Estimates from a network trained on simulations for real and hypothetical materials

ML-r²SCAN+rVV10 run on BaCu₂F₁₂ (P4̄m2) finished: hole mass = 5.3 m_e
ML-r²SCAN+rVV10 run on Rb₂SrCeS₄ (P2/m) finished: hole mass = 1.51 m_e
ML-r2SCAN meta-GGA run on ZnBe₅Te₆ (P6₃) finished: hole mass = 0.49 m_e
ML-r2SCAN meta-GGA run on La₃NBr₆ (P1̄) finished: hole mass = 5.3 m_e
ML-r2SCAN meta-GGA run on Ba₃CaGeN₄ (Cc) finished: hole mass = 2.64 m_e
ML-r²SCAN+U run on TiSiO₃ (R3̄) finished: hole mass = 3.20 m_e
ML-r²SCAN+rVV10 run on Bi₄Ga₂S₉ (C2/c) finished: hole mass = 1.47 m_e
ML-r²SCAN+rVV10 run on C₁₀H₁₅NO₂Se (P2₁) finished: hole mass = 7.7 m_e
ML-r²SCAN+rVV10 run on Lu₂In₃P₅ (Cmc2₁) finished: hole mass = 0.57 m_e
ML-r2SCAN meta-GGA run on Cd₄LuSbO₈ (Cmmm) finished: hole mass = 1.94 m_e
ML-r2SCAN meta-GGA run on ordered Ca₀.₅Sr₂.₅N₂ (P3̄m1) finished: hole mass = 2.04 m_e
ML-r2SCAN meta-GGA run on Ca₂SiF₈ (C2/m) finished: hole mass = 8.1 m_e
ML-r2SCAN meta-GGA run on CsLaNb₂O₇ (P4/mmm) finished: hole mass = 3.06 m_e
ML-r²SCAN+U run on Y₁₆Mo₁₅O₄₈Se (P1̄) finished: hole mass = 6.0 m_e
ML-r²SCAN+U run on Ca₂AuWO₆ (P2₁/c) finished: hole mass = 3.3 m_e
ML-r²SCAN+rVV10 run on (NH₄)₂AsO₃F·H₂O (P2₁/c) finished: hole mass = 22.3 m_e
ML-r2SCAN meta-GGA run on CaPbAlNbO₆ (R3) finished: hole mass = 1.46 m_e
ML-r²SCAN+rVV10 run on Cs₂Cu₂MgI₆ (P2₁/m) finished: hole mass = 2.78 m_e
ML-r2SCAN meta-GGA run on Na₂KBa₂F₇ (I4/mmm) finished: hole mass = 5.0 m_e
ML-r²SCAN+U run on MgBeCu₂W₄O₁₆ (P1) finished: hole mass = 8.5 m_e
ML-r²SCAN+rVV10 run on Rb₂K₂HgBi₂ (R3̄m) finished: hole mass = 1.99 m_e
ML-r2SCAN meta-GGA run on NaReO₄ (I4₁/a) finished: hole mass = 5.0 m_e
ML-r2SCAN meta-GGA run on RbK2YF6 (P21/c) finished: hole mass = 25.9 m_e
ML-r²SCAN+rVV10 run on K₃NbS₃O (P6₃22) finished: hole mass = 3.7 m_e